Surrogate-model predictions

| Compound | Method | Work of separation [J/m²] |
|---|---|---|
| Pm-3m BaMoO3(110) on P4/mmm CoPt(100) | surrogate r2SCAN+rVV10 | 1.74 |
| orthorhombic Ag3Sn(001)/rhombohedral Bi4Se3(0001) | surrogate r2SCAN+rVV10 | 0.62 |